Q: What does an ML model of a learned potential give for amorphous Si83Ti17 oxynitride with 18% N?
A: The mass per unit volume is 2.54 g/cm3.

Task: estimate the ML model of a learned potential result for non-crystalline TaSiAlON (19.6 at.% Ta, 11.4 at.% Si, 3.4 at.% Al, 42.6 at.% O and 22.9 at.% N).
Answer: mass per unit volume 5.77 g/cm3

Task: estimate the ML model of a learned potential result for amorphous Ta54Si37Y9 oxynitride with 6% N.
Answer: mass per unit volume 5.25 g/cm3

Task: estimate the ML model of a learned potential result for non-crystalline silicon magnesium lanthanum aluminum oxide (Si0.42Mg0.28La0.19Al0.11O1.57).
Answer: mass per unit volume 3.51 g/cm3

Q: What does an ML model of a learned potential give for amorphous Al-Ta-Sc-O (cation ratio Al:Ta:Sc = 64:23:13)?
A: The mass per unit volume is 4.59 g/cm3.

Task: estimate the ML model of a learned potential result for amorphous Al64Si19Sr17 oxide.
Answer: mass per unit volume 3.06 g/cm3

Q: What does an ML model of a learned potential give for non-crystalline TiSiON (21.6 at.% Ti, 14.4 at.% Si, 48 at.% O and 16 at.% N)?
A: The mass per unit volume is 3.56 g/cm3.

Task: estimate the ML model of a learned potential result for non-crystalline Te-Se (31 at.% Se, balance Te).
Answer: mass per unit volume 5.45 g/cm3

Q: What does an ML model of a learned potential give for amorphous Ge oxide?
A: The mass per unit volume is 3.11 g/cm3.

Task: estimate the ML model of a learned potential result for amorphous Si68Al32 oxynitride with 10% N.
Answer: mass per unit volume 2.46 g/cm3

Task: estimate the ML model of a learned potential result for amorphous Sb24Ga11Se65.
Answer: mass per unit volume 5.05 g/cm3

Q: What does an ML model of a learned potential give for amorphous Sb39Si4S57?
A: The mass per unit volume is 3.87 g/cm3.